Estimates, from a fitted model

For each compound: ML-estimated bulk modulus [GPa]; ML-estimated thermal conductivity κ [W/(m K)]
CsCuV₃O₉ (P2₁2₁2₁, No. 19): 41.9, 1.63
cesium hexabromoselenate: 14.1, 0.498
LiHoO₂: 108, 4.90
EuV0.9As0.1O4: 123, 4.11
HoPd₂Si (Fm3̄m, No. 225): 132, 10.1
OB₂Sn₂: 80, 24.0
PrTlO₃ (R3̄c, No. 167): 134, 2.14
NiN2: 208, 31.9
Cd₃SnSe₄: 48.6, 0.91
HfPt2: 209, 16.0
chromium hexafluoride: 11.2, 1.57
Si₀.₀₄Ge₀.₉₆ (P6₃/mmc, No. 194): 74, 14.3
Au2C2: 82, 18.8
Nb₂NiRuSb₂: 155, 4.50
EuMg₃B₀.₁₂₈Rh₀.₁₉₂: 34.2, 9.5
H₄GaN₃ (P6₃/mmc, No. 194): 25.7, 6.1